These calculated values have been blurred a little, so none is exact

With approximate DFT-HSE06, we obtain for a vacancy–As defect pair (v_Si–As_Si) in 4H-SiC (remark: As_Si–v_Si can rearrange into a lower defect) a transition level below conduction band (-2/-3) of 0.25 eV.
Calculations on a Ge–Cl defect pair (Ge_Al–Cl_O) in α-Al₂O₃ in R-3c with approximate DFT-HSE06 yield a binding energy (positive if they attract) (Cl_O(+1) + Ge_Al(-2) → Cl_O–Ge_Al(-1)) of 2.28 eV.